Surrogate-model predictions

crystal	method	remark	work per unit area to separate the interface into two free surfaces [J m-2]
PdCu3 (110) deposited on Bi2Se3 (0001)	ML-r²SCAN+rVV10	this method failed a lab check: work of separation	1.26
MgO2H2 (0001) deposited on BaPbO3 (110)	ML-r²SCAN+rVV10	-	0.72
cubic TaN (100) deposited on LaMg2 (111)	ML-r²SCAN+rVV10	-	2.15
P-6m2 WC(10-10) on I4/mmm Rb2HgO2(001)	ML-r²SCAN+rVV10	this method failed a lab check: work of separation	0.42
F-43m NbRuSb(110) on Pnma SnSe(100)	ML-r²SCAN+rVV10	-	1.27
P63/mmc La(0001) on F-43m BN(110)	ML-r²SCAN+rVV10	this method failed a lab check: work of separation	1.62
InN (11-20) deposited on YCuO2 (11-22)	ML-r²SCAN+rVV10	-	1.88
C2/m Al2O3(100) on Immm Li2PdO2(001)	ML-r²SCAN+rVV10	-	1.11
CuAu (001) deposited on Ge2As2Te5 (0001)	ML-r²SCAN+rVV10	this method failed a lab check: work of separation	1.5
AlTi4N3 (0001) deposited on NdB6 (111)	ML-r²SCAN+rVV10	-	3.96
SrRuO3 (010) deposited on Sr3V2O8 (01-12)	ML-r²SCAN+rVV10	this method failed a lab check: work of separation	0.96
AgScO2 (0001) deposited on SrCN2 (01-12)	ML-r²SCAN+rVV10	-	1.04